Machine-learning estimates, not calculations

## tetragonal YSi₂ (101)/β′-TaRu (111) interface
surrogate r2SCAN+rVV10 results
interface separation energy: 4.1 J/m2

## cubic AlP (111)B/trigonal BaMg₂As₂ (0001) interface
surrogate r2SCAN+rVV10 results
interface separation energy: 0.7 J/m2

## hexagonal Pt₂B (0001)/palmierite-type Ba₃V₂O₈ (0001) interface
surrogate r2SCAN+rVV10 results
remark: this method failed a lab check: work of separation
interface separation energy: 0.6 J/m2

## LaB₆ (111)/TiN (001) interface
surrogate r2SCAN+rVV10 results
remark: this method has passed no lab check, and failed one on pairs that react
work of interfacial separation per unit area: 1 J/m2

## trigonal SrZn₂P₂ (101̄1)/orthorhombic LiC (112) interface
surrogate r2SCAN+rVV10 results
interface separation energy: 0.8 J/m2

## cubic YSe (100)/tetragonal TiH₂ (101) interface
surrogate r2SCAN+rVV10 results
interface separation energy: 1 J/m2

## La(001) on B-ended YB2(0001) (aluminium diboride structure)
surrogate r2SCAN+rVV10 results
remark: this method has passed no lab check, and failed one on pairs that react
work of interfacial separation per unit area: 4.5 J/m2

## tetragonal Hf₂Si (001)/rhombohedral Th₃N₄ (0001) interface
surrogate r2SCAN+rVV10 results
remark: this method failed a lab check: work of separation
interface separation energy: 2.9 J/m2

## orthorhombic YF₃ (010)/cubic ScPdSb (110) interface
surrogate r2SCAN+rVV10 results
interface separation energy: 0.8 J/m2

## antiperovskite Ti₃AlN (100)/tetragonal TiAl (101) interface
surrogate r2SCAN+rVV10 results
interface separation energy: 3.1 J/m2

## P42/mnm MoO2(100) on Fm-3m Ir(111)
surrogate r2SCAN+rVV10 results
interface separation energy: 2.3 J/m2

## cubic NiMnSb (100)/hexagonal Sm (0001) interface
surrogate r2SCAN+rVV10 results
interface separation energy: 2.8 J/m2